Estimates, from a fitted model

# ML-estimated fundamental band gap [eV]; ML-estimated modulus of compression [GPa]
In1 O8 Os3 Rb1: 0.29 150
CuCSNI0.008O0.032 (R3m): 3.8 39
Al3 In1 N4: 4.0 180
K2 Mo2 O11 Si2: 3.0 59
Co2O3H3I0.6Cl0.4: 3.1 40
Cd1 Hg4 Se1 Te4 (Imm2): 0.20 45
Na2In2Ge0.9Si0.1Se6: 2.5 22
LiBiSe2: 0.21 40
Cs2 S5 Sn2: 2.6 16
K2Zn0.1Mn2Ni0.9N6 (Cmce): 1.2 43
Ag1 In1 Mg2 S4 (I-42m): 2.8 57
Ho2 S5 Ti1: 1.1 90
Cu2GeSe2.18S0.82: 1.1 69
Ba0.99Zn0.01SiN2: 4.0 110
Al2 O1 Te2: 2.8 23
Cs1.8TaCu1.2Se4: 2.2 17
NiS0.6O0.4: 1.0 120
B2 Cu6 Mo1 O12: 2.2 80
Rb4PbF6: 5.7 24
As1 Cs1 S2: 2.6 13
Ga2Ru0.8Rh0.2: 0.48 160
Ca0.39OZn0.61: 4.0 110
Cs2TeI5.96Cl0.04: 1.5 13
Ni2 Se3 Si3: 0.68 80
Sr0.2Pb0.8Se: 0.69 51
P1 Si3: 1.1 68
Cd3 Li2 S12 Se4: 2.3 27
Co1 K2 Nb2 O7: 2.5 77
RbGaBr3: 3.6 13
Al2 O5 Pd1: 2.3 200
RbZnAuS2: 2.9 26
As2 Ba3 Hg9 Se15: 1.6 34